Estimated by a model fitted to DFT

I4/mcm Mo5Si3(100) on I41/amd Mo2N(001); surrogate r²SCAN+rVV10; interfacial work of separation 3.85 J m⁻²
Ni3C (01-12) on Pd5B2 (100); surrogate r²SCAN+rVV10; interfacial work of separation 3.69 J m⁻²